# Surrogate-model predictions for possibly hypothetical materials (not simulated directly)

crystal  symmetry  theory  remark  result
GaN channel with an a-PO2.14N0.24 dielectric  -  ML-r2SCAN with hybrid band edges  a learned potential made the glass; this method failed a lab check  conduction band offset of P1O2.14N0.24 with respect to GaN 4.64 eV
AlSb0.75As0.25–Ga0.6875Al0.3125As heterointerface, strained to AlAs0.3125Sb0.6875 (001)  -  ML-HSE06 with spin–orbit coupling  this method failed a lab check  valence band offset of AlAs0.25Sb0.75 with respect to Al0.3125Ga0.6875As 0.00 eV
Li3Mg2Cl8  C2/m  ML-r2SCAN+U+rVV10  -  ΔHf -1.87 eV per atom
Rb2Al5In5S12 (1-10) surface  P1  ML-r2SCAN+rVV10  -  ionization energy 4.87 eV
amorphous Ge34Te17Se49 (at.%)  -  ML-r2SCAN+D3  a learned potential made the glass  ΔE_form -0.11 eV per atom
LiMgV3O9 (110) surface  P1  ML-r2SCAN  -  ionization energy 8.42 eV
PdRh2F8  P2_1/c  ML-r2SCAN  -  electron band mass 8.5 m_0
La2Tl2Pb8Se9S3  I4_1/amd  ML-HSE06  -  predicted energy gap 0.89 eV
ZnTcO3  Cc  ML-r2SCAN+U  -  predicted energy gap 1.39 eV
bilayer LaGeI  -  ML-r2SCAN+rVV10  this method failed a lab check  interfacial work of separation 0.230 J/m²
1L BiOCl supported on Os(0001)  -  ML-r2SCAN+rVV10  -  unrelaxed separation energy per unit area 0.46 J/m²
NbGa3/ZnO(10-10) stack  -  ML-r2SCAN  -  interface energy per unit area 0.94 J/m²